Properties predicted by machine learning for real and hypothetical materials (not calculations):

crystal & theory & remark & hole barrier [eV] \\
\hline
Si(100) with a Mg$_2$Y overlayer, with Sb segregated at the interface & ML-r2SCAN with HSE06 band edges & this method failed a lab check & 0.94 \\
Er3Si5 on c-BN(110) & ML-r2SCAN with HSE06 band edges & this method failed a lab check; 4f levels left out & 3.25 \\
GaN(000-1) with a K overlayer & ML-r2SCAN with HSE06 band edges & this method failed a lab check & 0.86 \\
CdTe(001) with a Ti$_2$Pd$_3$ overlayer & ML-r2SCAN with HSE06 band edges & this method failed a lab check & 0.82 \\